Properties predicted by machine learning

Calculations on CrRu5 (Amm2) with ML-r²SCAN yield a shear modulus G of 170 GPa. Calculations on strontiohurlbutite (SrBe2(PO4)2) with ML-r2SCAN+U yield a B0 of 82 GPa. With ML-r²SCAN, we obtain for Ba8Mn2PtN8 (C2/m) a B0 of 53 GPa. With ML-r²SCAN, we obtain for Sc4Rh7Bi6 (Im-3m) a shear modulus G of 42.3 GPa. Calculations on Cmcm ScGe(010) on P21/c SrNb2O6(101) with ML-r2SCAN+rVV10 with HSE06 band edges (remark: this method failed a lab check) yield a ΦBn of 0.23 eV. With ML-r2SCAN+rVV10, we obtain for a-B-Si-O-N (cation ratio B:Si = 64:36, N/(N+O) = 0.51) (remark: a learned potential made the glass) a density of 2.22 g/cm^3. With ML-r²SCAN, we obtain for S and Si on each other's sites in YS2Si2 (I4/mmm) (charge: 0) an E_f (close antisite pair) of 2.34 eV. Calculations on a CdTe/In0.125Al0.875As0.125P0.0625Sb0.8125 heterostructure, pseudomorphic on GaSb(001) with ML-HSE06+SOC (remark: this method failed a lab check) yield a conduction-band edge of the second layer above that of the first layer of 0.42 eV. Calculations on BaGaAg3SnIr (Pmn21) with ML-r²SCAN yield a Drude plasma frequency of 3.55 eV. Calculations on the CoAl(110)/ZrO2(100) (polar orthorhombic hafnia type) interface with ML-r2SCAN+rVV10 with HSE06 band edges yield a ΦBn of 1.50 eV. With ML-r2SCAN+rVV10, we obtain for a fcc Au(111)/tetragonal VNi3(112) stack (remark: this method failed a lab check) a work of interfacial separation of 3.40 J/m^2. With ML-r²SCAN, we obtain for Sr2BiAgO5 (Cmc21) (remark: without LO-TO splitting) a top zone-centre optical mode of 561 cm-1. Calculations on MnCo3Al2(100) surface (P4/mmm) with ML-r²SCAN yield a surface energy of 2.60 J/m^2. With ML-HSE06+SOC, we obtain for a Hg0.3125Cd0.6875S/GaAs0.5Sb0.5 heterostructure, pseudomorphic on InP(001) (remark: this method failed a lab check) a valence-band edge of the first layer above that of the second layer of -1.40 eV. With ML-r²SCAN, we obtain for NiCu2Al3(111) surface (P4/mmm) a surface energy of 1.41 J/m^2. With ML-r²SCAN, we obtain for RuNb(PO4)3 (R3c) an effective mass of electrons of 10.8 m_e. Calculations on BaLa2ZnS5 (I4/mcm) with ML-r2SCANh yield a static k value of 20.1. With ML-r²SCAN, we obtain for Ba2Yb4Ag3PO12 (R3c) a static k value of 17.3. With ML-r²SCAN, we obtain for La5ZrNi4 (P4/mmm) a Drude plasma frequency of 3.86 eV. Calculations on PdVIr (P-1) with ML-r²SCAN yield a Drude plasma frequency of 3.34 eV. Calculations on LiLuO2 (Pnma) with ML-HSE06 yield an enthalpy of formation of -3.04 eV/atom. Calculations on a-Si-B-O-N (cation ratio Si:B = 67:33, N/(N+O) = 0.33) with ML-r2SCAN with HSE06's shift (remark: a learned potential made the glass; this method failed a lab check) yield a predicted Tauc band gap of 5.42 eV. With ML-HSE06+SOC, we obtain for AlN/In0.0625Al0.75Ga0.1875N on GaN(0001) (remark: this method failed a lab check) a valence-band edge of the first layer above that of the second layer of -0.08 eV. With ML-r2SCAN+rVV10, we obtain for two-layer Pt2TlS3 (remark: this method failed a lab check) an interlayer separation energy of 0.486 J/m^2.